Formula  Space group  Method  Remark  Result
cubic SrTe(100)/orthorhombic PtGe(001) junction  -  ML-r2SCAN+rVV10  this method failed a lab check  work per unit area to separate the interface into two free surfaces 0.77 J m-2
a-Si0.59B0.21La0.2O1.795  -  ML-r²SCAN  a learned potential made the glass  zero-frequency dielectric constant 7.24
monoclinic Be12Zn4PoS15  Cm  ML-r2SCANh  -  estimated bandgap 3.41 eV
monoclinic LuRb2LiTe3  C2/m  ML-HSEsol  -  electronic part of the relative permittivity (εel) 4.83